compound; symmetry; system; theory; remark; result
C10H23NO4; P-1; -; ML-DFT-HSE06; -; estimated band gap 6.9 eV
EuTi₂Ga₄FeW₇; Pnnm, #58; V(Fe)⁰, iron chemical potential at its upper limit; ML-DFT-r2SCAN; -; defect formation enthalpy ΔHf 1.8 eV
TiMnGe; P-62m; neutral Mn vacancy, Mn-rich; ML-DFT-r2SCAN; -; defect formation enthalpy ΔHf 1.5 eV
Al₂SnO₄ (aluminum tin oxide); Ama2, #40; -; ML-G0W0 with spin-orbit coupling; -; estimated band gap 5.9 eV
Pb₃₁MnSe₃₂ (lead manganese selenide); Pm-3m, #221; -; ML-DFT-HSE06; -; estimated band gap 0.7 eV
AlW(BO₃)₂; R-3, #148; -; ML-r²SCAN+U; without LO-TO splitting; ω_max(Γ) 1268 1/cm
GdCu; Cmcm; (111) surface; ML-DFT-r2SCAN; -; E_vac − EF 3.3 eV
Bi-Ag-Rh-Ca compound Bi₄Ag₂RhCa; I4mm, #107; -; ML-DFT-r2SCAN; -; shear modulus 18 GPa
Ca4Pr2Co3Si5; Amm2; (001) surface; ML-RPBE; -; E_ads of OH (RPBE) -1.6 eV
FeO₂Te; C2/m, #12; -; ML-r²SCAN+U; -; ħω_p 4.9 eV
Ti-Al compound TiAl₂; P6₃/mmc, #194; (10-12) face; ML-DFT-r2SCAN; -; E_vac − EF 4.2 eV
Ga₀.₃₁₂₅In₀.₆₈₇₅As/In₀.₅Al₀.₅As₀.₅Sb₀.₅ heterojunction, pseudomorphic on GaSb(001); -; -; ML-HSE06 with spin–orbit coupling; this method failed a lab check; valence band offset ΔEv (positive if lower in In₀.₅Al₀.₅As₀.₅Sb₀.₅) 0.0 eV
SiO₂–TiO₂–Al₂O₃ glass (50 mol% SiO₂, 43.6 mol% TiO₂, 6.4 mol% Al₂O₃); -; -; an ML model of a learned potential; -; volumetric mass density 2.9 g/cm^3
Te₅₆Sb₂₈S₁₀Si₆ glass; -; -; ML-r²SCAN with HSE06's shift; "a learned potential made the glass; this method failed a lab check"; estimated Tauc gap 0.8 eV
Te₃₆Ta₂₃Se₂₂S₁₉ glass; -; -; ML-DFT-r2SCAN; a learned potential made the glass; static relative permittivity 20
FeRh(100)/ZrSe₃(001); -; -; ML-r²SCAN+rVV10; this method failed a lab check; work of separation 2.0 J m-2
ordered MgBr₀.₅Cl₁.₅; R-3m, #166; Se(Br); ML-DFT-HSE06; further charges may be stable; E(0/-) - E_VBM 2.6 eV
Te₅₀Y₄₅As₅ glass; -; -; ML-r²SCAN+rVV10; a learned potential made the glass; volumetric mass density 5.4 g/cm^3
Cs2HgSb8; Pbcm; (110) surface, from the bulk band edges; ML-DFT-HSE06; -; ionisation energy 3.8 eV
Ag(001) on top of SiC(110) (zinc blende type); -; -; ML-r²SCAN+rVV10; this method failed a lab check; work of separation 1.8 J m-2
La₅Sb₂As; Pnma, #62; -; ML-DFT-r2SCAN; -; estimated band gap 0.0 eV
V₄LaB₄ (vanadium lanthanum boride); Immm, #71; (121) face; ML-DFT-r2SCAN; -; E_vac − EF 3.4 eV
Ga; P6₃/mmc, #194; isolated Ti impurity; ML-r²SCAN+rVV10; -; heat of solution ΔH_sol from the pure element -0.8 eV
SrTiO₃/BiAlO₃ heterojunction, pseudomorphic on LaAl₀.₅Lu₀.₅O₃(001); -; -; an ML model of a dielectric-dependent hybrid with spin–orbit coupling; this method failed a lab check; valence band offset ΔEv (positive if lower in BiAlO₃) -0.3 eV
Ra₂P₂S₆; P2₁/c, #14; F(S), growth conditions giving the lowest defect formation energy; ML-r²SCAN with HSE06 band edges; further charges may be stable; energy of defect formation with the Fermi level at the gap centre 1.3 eV
K₂Tb₂B₂SeO₁₀; P-1, #2; vacancy-mediated potassium self-diffusion, ion charge: 1, path: the easiest; ML-r²SCAN on a learned potential's paths; -; activation energy for migration 0.7 eV
H in the Co matrix (T = 600 K); -; -; ML-DFT-r2SCAN; -; free energy of grain boundary segregation -0.2 eV
GaSb/Hg₀.₁₈₇₅Cd₀.₈₁₂₅S₀.₈₁₂₅Te₀.₁₈₇₅ heterojunction, pseudomorphic on InP(110); -; -; ML-HSE06 with spin–orbit coupling; this method failed a lab check; conduction band offset ΔEc (positive if lower in GaSb) -0.8 eV
Na₂CaZrTa₂N₆; P2₁2₁2₁, #19; -; ML-DFT-HSE06; -; estimated band gap 2.2 eV
Bi₄Ga₂S₉ (bismuth gallium sulfide); P-3c1, #165; Bi(Ga), growth conditions giving the lowest defect formation energy; ML-r²SCAN+rVV10 with HSE06 band edges; further charges may be stable; energy of defect formation with the Fermi level at the gap centre 0.1 eV
HfO₂–ZnO–SnO₂ glass (46 mol% HfO₂, 45 mol% ZnO, 9 mol% SnO₂); -; -; ML-r²SCAN+rVV10; a learned potential made the glass; Young's modulus (Y) 123 GPa
Sc-Hf-Zn compound ScHf₂Zn₆; P6/mmm, #191; -; ML-DFT-r2SCAN; -; formation energy -0.3 eV/atom